Surrogate-model predictions for materials that may not exist (not first-principles results)

When a-Hf0.6Si0.4Se1.71P0.19 on a GaN substrate is calculated with ML-r2SCAN with hybrid band edges (remark: a learned potential made the glass; this method failed a lab check), the electron tunneling barrier is 1.26 eV. We ran ML-r2SCAN+rVV10 on melt-quenched amorphous BH (atomic ratio B:H = 65:35, ρ = 2.005 g/cm³) (remark: a learned potential made the glass) and found that its Young's modulus (Y) is 223 GPa.